Neural-network predictions for known or invented materials.

Calculations on cubic PrCoNiGe₃ (praseodymium cobalt nickel germanide) (P4̄3m, No. 215) with ML-DFT (r2SCAN) (remark: without LO-TO splitting) yield an ω_max(Γ) of 273 1/cm.
Calculations on FeC4N2Se4O8F12 (P21/c) with ML-r²SCAN+rVV10 (remark: without LO-TO splitting) yield an ω_max(Γ) of 1510 1/cm.
Calculations on orthorhombic La₄N₂Se₃ (Pnma, No. 62) with ML-r²SCAN+rVV10 (remark: without LO-TO splitting) yield an ω_max(Γ) of 558 1/cm.
With ML-r²SCANh, we obtain for rhombohedral LuAgO₂ (lutetium silver oxide) (R3̄m, No. 166) (remark: without LO-TO splitting) an ω_max(Γ) of 631 1/cm.
With ML-r²SCAN+rVV10, we obtain for orthorhombic Ba₃PbSe₄ (barium lead selenide) (Cmmm, No. 65) (remark: without LO-TO splitting) an ω_max(Γ) of 146 1/cm.
Calculations on NiHfF6 (R-3) with ML-r²SCAN+U (remark: without LO-TO splitting) yield an ω_max(Γ) of 647 1/cm.
Calculations on Sr3Ca2Zr10O25 (R-3) with ML-DFT (r2SCAN) (remark: without LO-TO splitting) yield an ω_max(Γ) of 765 1/cm.
With ML-DFT (r2SCAN), we obtain for rhombohedral BiCd₂O₆Sb (R3, No. 146) (remark: without LO-TO splitting) an ω_max(Γ) of 649 1/cm.
Calculations on monoclinic SrGa₄Se₇ (strontium gallium selenide) (Pc, No. 7) with ML-HSEsol (remark: without LO-TO splitting) yield an ω_max(Γ) of 300 1/cm.
With ML-r²SCAN+rVV10, we obtain for Mg2In2Te4S (P-3m1) (remark: without LO-TO splitting) an ω_max(Γ) of 299 1/cm.
Calculations on triclinic C₁₂H₁₆Cl₂N₄O₅ (P1̄, No. 2) with ML-r²SCAN+rVV10 (remark: without LO-TO splitting) yield an ω_max(Γ) of 3361 1/cm.
Calculations on monoclinic Co₃CsGa₂O₁₄Se₂ (P2₁/c, No. 14) with ML-r²SCAN+U (remark: without LO-TO splitting) yield an ω_max(Γ) of 852 1/cm.
With ML-DFT (r2SCAN), we obtain for tetragonal Er₄O₇S₃Si₂ (I4₁/amd, No. 141) (remark: without LO-TO splitting) an ω_max(Γ) of 1034 1/cm.
With ML-r²SCAN+U, we obtain for monoclinic Bi₆O₁₂Te (C2/m, No. 12) (remark: without LO-TO splitting) an ω_max(Γ) of 699 1/cm.
Calculations on monoclinic KPPbSe₄ (P2₁, No. 4) with ML-r²SCAN+rVV10 (remark: without LO-TO splitting) yield an ω_max(Γ) of 458 1/cm.
With ML-DFT (r2SCAN), we obtain for trigonal BiS₆SbSi (P3̄1c, No. 163) (remark: without LO-TO splitting) an ω_max(Γ) of 447 1/cm.